Surrogate-model predictions

With ML-r2SCAN+rVV10, we obtain for indium arsenide (111)A covered by calcium iodide (0001) a work of separation of 0.2 J/m².
With ML-r2SCAN+rVV10, we obtain for SnSb2Te4(0001) covered by potassium triselenide (110) a work of separation of 0.24 J/m².
Calculations on indium(I) iodide (010) covered by platinum diphosphide (110) with ML-r2SCAN+rVV10 yield a work of separation of 0.84 J/m².
Calculations on Pm-3m ScAl3(111) on Pm-3m Pd3Sn(111) with ML-r2SCAN+rVV10 yield a work of separation of 3.33 J/m².
Calculations on potassium tetrafluoroaluminate (102) covered by potassium arsenide (0001) with ML-r2SCAN+rVV10 yield a work of separation of 0.43 J/m².
With ML-r2SCAN+rVV10, we obtain for RbO(013) covered by BaCu2Se2(001) a work of separation of 0.61 J/m².
Calculations on tetrairon nitride (100) covered by sodium(100) with ML-r2SCAN+rVV10 yield a work of separation of 1.06 J/m².
Calculations on SrCaSi(100) covered by trinickel phosphide (101) with ML-r2SCAN+rVV10 (remark: this method failed a lab check: work of separation) yield a work of separation of 2.02 J/m².
With ML-r2SCAN+rVV10, we obtain for P42/mnm MoO2(101) on Pnna SnWO4(010) (remark: this method failed a lab check: work of separation) a work of separation of 1.21 J/m².
Calculations on holmium monotelluride (100) covered by trichromium silicide (100) with ML-r2SCAN+rVV10 yield a work of separation of 2.45 J/m².
Calculations on barium oxide (100) covered by silver(110) with ML-r2SCAN+rVV10 (remark: this method failed a lab check: work of separation) yield a work of separation of 0.73 J/m².
Calculations on Immm Sr2PdO3(001) on I-42d CuGaSe2(110) with ML-r2SCAN+rVV10 yield a work of separation of 0.57 J/m².